Rb2Zn3Hg10Br28 (Cc) was studied in ML-optB86b-vdW, where its predicted band gap equals 1.71 eV. Within ML-r2SCAN+rVV10, Cu2Se3 (10-13) (P-3m1) is found to have a work function of 5.25 eV. Within ML-r2SCAN with HSE06 band edges, Mg2Au on CdZnTe2(110) (remark: this method failed a lab check) is found to have an electron barrier of 0.43 eV. Y4ZrTe4 (C2/m) was studied in ML-r2SCAN+rVV10, where its formation energy equals -1.32 eV/atom. Within ML-r2SCAN meta-GGA, Cu3BiS4 (P-43m) is found to have a shear modulus of 16.4 GPa. Ga2SnTe4 (P4/n) was studied in ML-r2SCAN meta-GGA, where its bulk modulus equals 18.9 GPa. Within ML-r2SCAN meta-GGA, KInSnMo3Se4 (P-6) is found to have a formation energy of -0.61 eV/atom. Ti2Ga on GaAs(110) was studied in ML-r2SCAN with HSE06 band edges (remark: this method failed a lab check), where its electron barrier equals 0.43 eV. Pd6As2Se (C2/m) was studied in ML-r2SCAN meta-GGA, where its formation energy equals -0.29 eV/atom. a-La13Te34Se27S26 (at.%) was studied in ML-HSE06 hybrid DFT (remark: a learned potential made the glass), where its predicted gap without tail states equals 1.68 eV. a trigonal MgO2H2(0001)/orthorhombic GeS(100) junction was studied in ML-r2SCAN+rVV10 with HSE06 band edges, where its valence offset (film less substrate) equals -0.77 eV. A Mg-for-In substitution in AgInTeSe (Cc) was studied in ML-HSE06 hybrid DFT (remark: further charges may be stable), where its transition level above valence band (0/-1) equals 0.02 eV. Within ML-r2SCAN+rVV10, cubic RbHgF3(100) on an orthorhombic SrTa2O6(100) substrate (remark: this method failed a lab check) is found to have a work of separation of 1.59 J/m². Ba3CaNp2O9 (C2/m) was studied in ML-HSE06 hybrid DFT, where its predicted band gap equals 3.05 eV. Within ML-r2SCAN meta-GGA, ZrMoAu (Cmcm) is found to have a formation energy of -0.31 eV/atom. Within ML-r2SCAN+rVV10 with HSE06 band edges, the 1T-TaSe2–single-layer SnS2 interface (remark: this method failed a lab check) is found to have an electron barrier of 0.28 eV. Sc0.7Ge0.3O0.82N0.35/4H-SiC was studied in ML-r2SCAN with hybrid band edges (remark: a learned potential made the glass; this method failed a lab check), where its electron barrier equals 0.22 eV. Within ML-r2SCAN+rVV10, K2TlInCl6 (R3) is found to have a predicted band gap of 3.43 eV. Within ML-r2SCAN meta-GGA, the (113) surface of Tc2Al5Ge (P-4m2) is found to have a work function of 4.40 eV. PtSOF8 (P1) was studied in ML-r2SCAN+rVV10, where its hole mass equals 15.8 m_e. Within ML-r2SCAN+rVV10, Sr2Ca2Y2AlSn (R-3m) is found to have a predicted band gap of 0.00 eV. Sr0.5Pb0.5Hf0.5Sn0.5O3/BaHf0.75Ge0.25O3 on LaAl0.25Y0.75O3(001) was studied in an ML model of a dielectric-dependent hybrid+SOC (remark: this method failed a lab check), where its hole barrier from the first layer into the second equals 0.78 eV. CaSnO3 (R-3) was studied in ML-r2SCANh, where its static dielectric constant equals 9.9. V2SiO4 (Fd-3m) was studied in ML-r2SCANh, where its static dielectric constant equals 7.9.